Sc(0001) on BiOCl(001) (matlockite structure) by ML-r2SCAN+rVV10 (remark: this method failed a lab check) → work of separation 1.85 J/m²
S-terminated Ti2SC(0001) covered by Ag(111) by ML-r2SCAN+rVV10 (remark: this method failed a lab check) → work of separation 1.49 J/m²
β-silicon nitride-type Si3N4(0001) covered by Ir(001) by ML-r2SCAN+rVV10 (remark: this method failed a lab check) → work of separation 2.73 J/m²
NiSi2(110) covered by Pt(001) by ML-r2SCAN+rVV10 (remark: this method failed a lab check) → work of separation 4.61 J/m²
B-terminated VB2(0001) covered by Ni(001) by ML-r2SCAN+rVV10 (remark: this method failed a lab check) → work of separation 5.02 J/m²
CaF2(111) covered by Zn(0001) by ML-r2SCAN+rVV10 (remark: this method failed a lab check) → work of separation 0.33 J/m²
CaO(001) covered by Tl(0001) by ML-r2SCAN+rVV10 (remark: this method failed a lab check) → work of separation 0.51 J/m²
ThO2(110) covered by Cu3Au(111) by ML-r2SCAN+rVV10 (remark: this method failed a lab check) → work of separation 0.94 J/m²
Ta-terminated TaB2(0001) covered by Li(110) by ML-r2SCAN+rVV10 (remark: this method failed a lab check) → work of separation 2.35 J/m²
SrMoO3(110) covered by Ag(001) by ML-r2SCAN+rVV10 (remark: this method failed a lab check) → work of separation 1.07 J/m²
Mo2C(101) covered by Ru(0001) by ML-r2SCAN+rVV10 (remark: this method failed a lab check) → work of separation 4.55 J/m²
SrMoO4(112) covered by Ag(111) by ML-r2SCAN+rVV10 (remark: this method failed a lab check) → work of separation 0.56 J/m²